Note: every value here is a machine-learned estimate of the named method's result; none was calculated or measured. Some random noise has been added.

The ML-HSE06 functional places the pair stabilization energy (energy saved by combining two neutral defects into a neutral complex) for O at a site normally held by S and F at an interstitial site in adjacent positions in the MoS2 (P63/mmc) lattice at about 0.5 eV.
ML-HSE06 puts the defect-pair binding energy (all species neutral, positive for attraction) for Re occupying one Ga site adjacent to the C_N substitutional defect in GaN (P63mc) at 2.4 eV.
For Ba substituting for Zn immediately neighbouring substitutional Y on the Zn site in ZnO (P63mc) (remark: all defects neutral), the ML-HSE06 defect-pair binding energy is 0.25 eV.
Q: What is the ML-HSE06 pair binding energy (energy of the isolated neutral defects minus that of the neutral pair) for the Sb-on-O substitution with a single Sb atom replacing O as its nearest neighbour in Y2O3 (Ia-3)? A: 1.4 eV.
The predicted pair binding energy (energy of the isolated neutral defects minus that of the neutral pair) for Mn at an interstitial site with F at an interstitial site as its nearest neighbour in zinc-blende CdTe, using ML-HSE06, is 2.2 eV.
